Machine-learning estimates (not simulated directly):

At the ML-r2SCAN level, monoclinic Al2Pd3Cu2 (C2/m, no. 12) shows a plasma energy ħω_p of 6.55 eV.
At the ML-r2SCAN level, cubic PdRhLa6Ba2 (Fm-3m, no. 225) shows a plasma energy ħω_p of 2.53 eV.
At the ML-r2SCAN+rVV10 level, monoclinic ScZnCe2Sb (P21/m, no. 11) shows a plasma energy ħω_p of 1.36 eV.
According to ML-r2SCAN, orthorhombic Zr2HfSc3 (Pmmn, no. 59) has a plasma energy ħω_p of 2.78 eV.
At the ML-r2SCAN, from the Fermi surface level, orthorhombic ZnBiSc (Imma, no. 74) shows an average plasma frequency ωp of 2.57 eV.
At the ML-r2SCAN level, monoclinic Sn3IrSr3 (C2/m, no. 12) shows a plasma energy ħω_p of 2.51 eV.
According to ML-r2SCAN, orthorhombic NiIn4MnYSr (Amm2, no. 38) has a plasma energy ħω_p of 2.94 eV.
At the ML-r2SCAN level, orthorhombic ScSb2 (Pnma, no. 62) shows a plasma energy ħω_p of 3.31 eV.
According to ML-r2SCAN, tetragonal Ga3Pt4NiY2 (P-4m2, no. 115) has a plasma energy ħω_p of 3.44 eV.
According to ML-r2SCAN+rVV10, orthorhombic Sn3Ca14Ba2B3N8 (Amm2, no. 38) has a plasma energy ħω_p of 1.83 eV.
According to ML-r2SCAN, hexagonal Pd2IrAlMg3Y2 (P-62m, no. 189) has a plasma energy ħω_p of 3.75 eV.
At the ML-r2SCAN level, tetragonal Cu4RhPd3 (I4/m, no. 87) shows a plasma energy ħω_p of 4.14 eV.
At the ML-r2SCAN level, Nd2Ga26As27Os4Pt (Amm2) shows a plasma energy ħω_p of 1.26 eV.
At the ML-r2SCAN level, NiNb5V4 (P4/mmm) shows a plasma energy ħω_p of 4.19 eV.
At the ML-r2SCAN level, cubic SiCa7 (Fm-3m, no. 225) shows an unscreened plasma frequency ωp from the r²SCAN functional of 2.78 eV.
At the ML-r2SCAN level, rhombohedral ZnCu4Zr3 (R-3m, no. 166) shows a plasma energy ħω_p of 2.95 eV.
According to ML-r2SCAN, K3Ag2MgF9 (P4/mmm) has a plasma energy ħω_p of 2.10 eV.
According to ML-r2SCAN, tetragonal SnPd4La2As3 (P-4m2, no. 115) has a plasma energy ħω_p of 3.74 eV.
According to ML-r2SCAN, orthorhombic Sc5Hf3N2 (Ibam, no. 72) has a plasma energy ħω_p of 2.02 eV.
According to ML-r2SCAN, monoclinic Ta2MnSe4 (C2/m, no. 12) has a plasma energy ħω_p of 1.63 eV.
According to ML-r2SCAN, hexagonal Co5Mg4Pd2 (P-6, no. 174) has a plasma energy ħω_p of 4.32 eV.
According to ML-r2SCAN, monoclinic Ga2SnBa2 (C2/c, no. 15) has a plasma energy ħω_p of 1.80 eV.
At the ML-r2SCAN level, orthorhombic Pd2Rh4Y2B (Imm2, no. 44) shows a plasma energy ħω_p of 3.65 eV.
According to ML-r2SCAN, cubic Mn7Nb (Fm-3m, no. 225) has a plasma energy ħω_p of 3.74 eV.